Machine-learning estimates, not calculations

Q: What does ML-r2SCAN+rVV10 give for AcH2 (111)/LiO (10-10) (remark: this method failed a lab check: work of separation)?
A: The work of separation per unit area is 1.29 J m-2.

Q: What does ML-r2SCAN+rVV10 give for Cu (100)/Rb2SnCl6 (111) (remark: this method failed a lab check: work of separation)?
A: The work of separation per unit area is 0.97 J m-2.

Task: estimate the ML-r2SCAN+rVV10 result for Fm-3m Cs2PtCl6(110) on P-4m2 AlInAs2(112) [zincblende (110)].
Answer: work of separation per unit area 0.26 J m-2

Task: estimate the ML-r2SCAN+rVV10 result for P63/mmc AuSn(10-11) on Cmcm BaPd(010).
Answer: work of separation per unit area 1.77 J m-2

Q: What does ML-r2SCAN+rVV10 give for Zr5Al3C (0001)/SrZn2As2 (0001) (remark: this method failed a lab check: work of separation)?
A: The work of separation per unit area is 2.11 J m-2.

Task: estimate the ML-r2SCAN+rVV10 result for P63/mmc Ti3Al(20-21) on Fm-3m Li2S(110) (remark: this method failed a lab check: work of separation).
Answer: work of separation per unit area 1.28 J m-2

Q: What does ML-r2SCAN+rVV10 give for Fm-3m Rh(110) on Pmmn TaNi3(100)?
A: The work of separation per unit area is 4.88 J m-2.

Q: What does ML-r2SCAN+rVV10 give for Au (100)/fcc Co (110)?
A: The work of separation per unit area is 3.24 J m-2.

Q: What does ML-r2SCAN+rVV10 give for Rb2Te (110)/Bi2O2Se (103)?
A: The work of separation per unit area is 0.54 J m-2.

Task: estimate the ML-r2SCAN+rVV10 result for NiSi (001)/CrB (021).
Answer: work of separation per unit area 4.44 J m-2

Q: What does ML-r2SCAN+rVV10 give for NbIr3 (111)/monoclinic MoO2 (010)?
A: The work of separation per unit area is 2.82 J m-2.

Task: estimate the ML-r2SCAN+rVV10 result for P41212 Ti5Si4(001) on R-3m AgScO2(01-12) (remark: this method failed a lab check: work of separation).
Answer: work of separation per unit area 2.33 J m-2

Q: What does ML-r2SCAN+rVV10 give for I4/mmm ZrH2(112) on P4mm BaTiO3(110) (remark: this method failed a lab check: work of separation)?
A: The work of separation per unit area is 1.92 J m-2.

Q: What does ML-r2SCAN+rVV10 give for I4/mcm Ta2Ni(110) on P63/mmc Lu(10-10)?
A: The work of separation per unit area is 3.92 J m-2.

Task: estimate the ML-r2SCAN+rVV10 result for LuRh2 (110)/HfRu (100).
Answer: work of separation per unit area 5.25 J m-2

Task: estimate the ML-r2SCAN+rVV10 result for Ti2AlN (0001)/MgGeO3 (110) (remark: this method failed a lab check: work of separation).
Answer: work of separation per unit area 3.2 J m-2

Q: What does ML-r2SCAN+rVV10 give for Fm-3m Ar(111) on P4/mmm Ca3BN3(110)?
A: The work of separation per unit area is 0.14 J m-2.

Task: estimate the ML-r2SCAN+rVV10 result for WSi2 (101)/CuPN2 (100) (remark: this method failed a lab check: work of separation).
Answer: work of separation per unit area 2.79 J m-2

Q: What does ML-r2SCAN+rVV10 give for NbIr (100)/Ta2N (10-10)?
A: The work of separation per unit area is 4.87 J m-2.

Task: estimate the ML-r2SCAN+rVV10 result for SrCl2 (111)/cubic CdS (110).
Answer: work of separation per unit area 0.36 J m-2

Task: estimate the ML-r2SCAN+rVV10 result for TbAs (100)/SrZn2As2 (10-11) (remark: this method failed a lab check: work of separation).
Answer: work of separation per unit area 0.84 J m-2

Q: What does ML-r2SCAN+rVV10 give for NbP (103)/hexagonal BN (0001) (remark: this method failed a lab check: work of separation)?
A: The work of separation per unit area is 0.34 J m-2.

Q: What does ML-r2SCAN+rVV10 give for Cu (111)/VIr3 (110)?
A: The work of separation per unit area is 3.99 J m-2.

Task: estimate the ML-r2SCAN+rVV10 result for BaPd (010)/NbGa3 (001).
Answer: work of separation per unit area 1.31 J m-2

Q: What does ML-r2SCAN+rVV10 give for Cu3Au (100)/LaRh2 (110)?
A: The work of separation per unit area is 3.19 J m-2.

Task: estimate the ML-r2SCAN+rVV10 result for TiB2 (0001)/Co2MnSi (211).
Answer: work of separation per unit area 4.88 J m-2

Task: estimate the ML-r2SCAN+rVV10 result for Pd (111)/Al5C3N (0001) (remark: this method failed a lab check: work of separation).
Answer: work of separation per unit area 2.43 J m-2

Task: estimate the ML-r2SCAN+rVV10 result for BaSnO3 (100)/ThOS (001).
Answer: work of separation per unit area 0.93 J m-2

Q: What does ML-r2SCAN+rVV10 give for Co2FeAl (100)/Rh (100)?
A: The work of separation per unit area is 4.81 J m-2.

Q: What does ML-r2SCAN+rVV10 give for P4/nmm ZrSiSe(001) on Fm-3m HfN(100)?
A: The work of separation per unit area is 1.36 J m-2.

Q: What does ML-r2SCAN+rVV10 give for P63/mmc Be(10-11) on Fd-3m Ge(110) (remark: this method failed a lab check: work of separation)?
A: The work of separation per unit area is 2.04 J m-2.

Task: estimate the ML-r2SCAN+rVV10 result for P4mm BaTiO3(110) on R-3m NaLuS2(10-14).
Answer: work of separation per unit area 0.83 J m-2